Estimated by a model fitted to DFT

{"formula": "film of ZrO2(100) (P42/nmc) on BaMg2P2(0001) (P-3m1)", "xc": "ML-estimated r2SCAN+rVV10", "work of separation [J/m²]": 1.75}
{"formula": "film of TaNi3(010) (Pmmn) on NbTe4(111) (P4/mcc)", "xc": "ML-estimated r2SCAN+rVV10", "work of separation [J/m²]": 3.06}